Machine-learning estimates, not calculations

- ZrB2(0001)/ScAs(100): ML-estimated r²SCAN+rVV10 ideal work of separation (W_sep) 2.9 J m⁻²
- V2B3(010)/TaNi2(001): ML-estimated r²SCAN+rVV10 ideal work of separation (W_sep) 5 J m⁻²
- Fm-3m CoSi2(111) on P-3m1 SnSe2(0001): ML-estimated r²SCAN+rVV10 (remark: this method failed a lab check: work of separation) ideal work of separation (W_sep) 1.3 J m⁻²
- PdCoO2(01-15)/MgAg(110): ML-estimated r²SCAN+rVV10 ideal work of separation (W_sep) 2.6 J m⁻²
- P63/mmc ZrNi3(10-10) on Pbcn CaNb2O6(010): ML-estimated r²SCAN+rVV10 (remark: this method failed a lab check: work of separation) ideal work of separation (W_sep) 1.6 J m⁻²
- LuVO4(100)/hexagonal CdS(10-10): ML-estimated r²SCAN+rVV10 ideal work of separation (W_sep) 0.4 J m⁻²
- MgAs4(100)/Si3Ge(110) [diamond structure (100)]: ML-estimated r²SCAN+rVV10 ideal work of separation (W_sep) 1.3 J m⁻²
- NiSi(111)/cubic CuI(100): ML-estimated r²SCAN+rVV10 (remark: this method failed a lab check: work of separation) ideal work of separation (W_sep) 1.1 J m⁻²
- CoAl(110)/YVO4(100): ML-estimated r²SCAN+rVV10 (remark: this method failed a lab check: work of separation) ideal work of separation (W_sep) 1 J m⁻²
- BaAg5(0001)/Cs2PtC2(10-10): ML-estimated r²SCAN+rVV10 (remark: this method failed a lab check: work of separation) ideal work of separation (W_sep) 0.4 J m⁻²
- MoB2(10-14)/Cr5B3(112): ML-estimated r²SCAN+rVV10 ideal work of separation (W_sep) 5.5 J m⁻²
- Fm-3m TiC(100) on F-43m ScPdSb(110): ML-estimated r²SCAN+rVV10 (remark: this method failed a lab check: work of separation) ideal work of separation (W_sep) 1.7 J m⁻²